Machine-learning estimates for known or invented materials:

When the arsenic vacancy in triclinic LiCdAs (#1) (at the defect's most favorable μ limit) is calculated with ML-r2SCAN with HSE06 band edges (remark: further charges may be stable), the defect formation energy at the valence band maximum (q = 0) is 1.48 eV.
We ran ML-r2SCAN+rVV10 with HSE06 band edges on a nitrogen atom occupying a sulfur lattice site in rhombohedral boron monosulfide (#166) (at the defect's most favorable μ limit) (remark: further charges may be stable) and found that its defect formation energy at the valence band maximum (q = 0) is 2.51 eV.
When a selenium atom occupying an antimony lattice site in trigonal magnesium antimonide (#164) (at the defect's most favorable μ limit) is calculated with ML-r2SCAN+rVV10 with HSE06 band edges (remark: further charges may be stable), the defect formation energy at the valence band maximum (q = 0) is 0.55 eV.
When the sulfur vacancy in orthorhombic Tl2PtS2 (#55) (at the defect's most favorable μ limit) is calculated with ML-r2SCAN+rVV10 with HSE06 band edges (remark: further charges may be stable), the defect formation energy at the valence band maximum (q = 0) is 1.17 eV.
When an oxygen atom occupying an antimony lattice site in monoclinic Ca6Sb2AsP (#14) (at the defect's most favorable μ limit) is calculated with ML-r2SCAN+rVV10 with HSE06 band edges (remark: further charges may be stable), the defect formation energy at the valence band maximum (q = 0) is 2.45 eV.
When a potassium atom occupying a barium lattice site in monoclinic Ba2GaGeN (#11) (at the defect's most favorable μ limit) is calculated with ML-r2SCAN+rVV10 with HSE06 band edges (remark: further charges may be stable), the defect formation energy at the valence band maximum (q = 0) is 0.85 eV.
When a fluorine atom occupying an oxygen lattice site in tetragonal Ba4Sn3O10 (#139) (at the defect's most favorable μ limit) is calculated with ML-r2SCAN with HSE06 band edges (remark: further charges may be stable), the defect formation energy at the valence band maximum (q = 0) is 0.80 eV.
We ran ML-r2SCAN+rVV10 with HSE06 band edges on a carbon atom occupying a selenium lattice site in rhombohedral ScSiSe3 (#148) (at the defect's most favorable μ limit) (remark: further charges may be stable) and found that its defect formation energy at the valence band maximum (q = 0) is 3.68 eV.